# A fitted model's guesses for materials that may not exist (not calculations)

With ML-r²SCAN+U, we obtain for Cu5Mn8O26Te4 [C2/c] (300 K) a median lifetime (heat carriers) of 10.2 ps.